These calculated values have been blurred a little, so none is exact

approximate HSE06 run on rhombohedral perovskite AlLaO3, fluorine–strontium complex (F(O)–Sr(La)) finished: association energy (positive = bound) for neutral pair from neutral constituents = 5.44 eV
approximate HSE06 run on AlN [P63mc], In migration by the interstitial mechanism, wurtzite, charge +3 (remark: r2SCAN's barrier changed by +0.38 eV from the smaller supercell to the larger, so it may not be converged in the cell's size; In r2SCAN a form with the displaced host atom further from the guest, or the host further rearranged, lies up to 0.3 eV below the lowest compact form) finished: ΔEm for migration in the (0 0 1) plane = 1.68 eV
approximate HSE06 run on diamond-cubic Ge [Fd-3m], vacancy–oxygen complex (v(Ge)–O(i)) finished: (0/−1) level relative to the valence band maximum = 0.14 eV
approximate HSE06 run on ferroelectric orthorhombic HfO2, strontium–hydrogen complex (Sr(Hf)–H(i)) finished: association energy (positive = bound) for EF = Ev + Eg/2 = 0.25 eV
approximate HSE06 run on zinc-blende GaSb [F-43m], Zn on Ga's site next to a vacancy of Sb finished: (+2/0) level relative to the valence band maximum = 0.33 eV
approximate HSE06 run on diamond cubic Si [Fd-3m], Ga on Si's site next to interstitial Mn finished: association energy (positive = bound) for neutral pair from neutral constituents = 1.96 eV
approximate HSE06 run on α-Al2O3 [R-3c], Cl on O's site next to Mg on Al's site finished: association energy (positive = bound) for Cl(O)⁺¹ + Mg(Al)⁺¹ -> (Cl(O)-Mg(Al))⁺² = 0.92 eV
approximate HSE06 run on beta-Ga2O3, carbon–sulfur complex (C(O)–S(O)) finished: association energy (positive = bound) for C(O)⁰ + S(O)⁰ -> (C(O)-S(O))⁰ = 1.07 eV
approximate HSE06 run on baddeleyite (O2Zr), silicon–titanium complex (Si(Zr)–Ti(Zr)) finished: (+1/0) level's depth below the conduction band minimum = 4.3 eV
approximate HSE06 run on cubic diamond (C), silicon–tin complex (Si(C)–Sn(C)) finished: association energy (positive = bound) for neutral pair from neutral constituents = -3.27 eV
approximate HSE06 run on zinc-blende GaAs [F-43m], Se on As's site next to Zn on Ga's site finished: association energy (positive = bound) for neutral pair from neutral constituents = 2.23 eV
approximate HSE06 run on zinc-blende SZn, zinc divacancy (v(Zn)–v(Zn)) (remark: v_Zn–v_Zn(-4) is lower with its parts further apart; v_Zn–v_Zn(-4) may not be converged; v_Zn–v_Zn can rearrange into a lower defect) finished: (−3/−4) level relative to the valence band maximum = 3.22 eV
approximate r2SCAN run on fluorite-type CaF2, migration of the lanthanum interstitial, q = +3 finished: energy barrier for three-dimensional migration = 2.9 eV
approximate HSE06 run on 2H-S2W, carbon–niobium complex (C(S)–Nb(W)) finished: (−1/−2) level relative to the valence band maximum = 1.15 eV
approximate HSE06 run on bixbyite O3Sc2, silicon–zirconium complex (Si(Sc)–Zr(Sc)) finished: (+2/+1) level relative to the valence band maximum = 4.73 eV
approximate HSE06 run on zinc-blende Si0.5Ge0.5, vacancy–hydrogen complex (v(Ge)–H(i)), an ordered alloy (remark: v_Ge–H_i(+1) can rearrange into a lower defect; v_Ge–H_i(0) can rearrange into a lower defect; at or just beyond a band edge in HSE06) finished: (+1/0) level's depth below the conduction band minimum = 0.77 eV
approximate HSE06 run on α-quartz O2Si, arsenic–fluorine complex (As(Si)–F(O)) (remark: the host may rearrange around F_O(0)) finished: association energy (positive = bound) for neutral pair from neutral constituents = 5.88 eV
approximate r2SCAN run on TiN [Fm-3m], Si migration by the vacancy mechanism, rock-salt, on Ti's site, paired with a vacancy of Ti (remark: The lowest form has the vacancy as far from the guest as the definition allows, so they may repel, and be kept together only by the definition) finished: energy barrier for three-dimensional migration = 3.83 eV
approximate HSE06 run on 4H-CSi [P63mc], phosphorus–titanium complex (P(Si)–Ti(Si)) finished: association energy (positive = bound) for P(Si)⁺¹ + Ti(Si)⁰ -> (P(Si)-Ti(Si))⁺¹ = 0.22 eV
approximate HSE06 run on ordered Hf0.5Zr0.5O2 [Pc], fluorine–gallium complex (F(O)–Ga(Hf)), an ordered alloy (remark: the host may rearrange around F_O–Ga_Hf(-2)) finished: association energy (positive = bound) for F(O)⁻¹ + Ga(Hf)⁻¹ -> (F(O)-Ga(Hf))⁻² = 1.03 eV
approximate HSE06 run on wurtzite OZn, tin–tin complex (Sn(Zn)–Sn(Zn)) (remark: Sn_Zn–Sn_Zn(+4) may not be converged) finished: association energy (positive = bound) for p-type limit, EF = Ev = -1.26 eV
approximate HSE06 run on wurtzite GaN, calcium–scandium complex (Ca(Ga)–Sc(Ga)) finished: (0/−1) level relative to the valence band maximum = 0.45 eV
approximate HSE06 run on CdTe [F-43m], Si migration by the vacancy mechanism, zinc-blende, on Cd's site, paired with a vacancy of Cd, charge 0 finished: energy barrier for three-dimensional migration = 2.1 eV
approximate r2SCAN run on zinc-blende BN, migration of the hydrogen interstitial, q = -1 finished: energy barrier for three-dimensional migration = 1.79 eV